Estimated by a model fitted to DFT

With ML-predicted HSE06, we obtain for La_Hf–Sc_Hf in ordered Hf0.5Zr0.5O2 (space group Pc, No. 7) (chemically ordered alloy) (remark: shallow levels aren't counted) a transition level ε(2-/0) measured down from the CBM of 4.3 eV.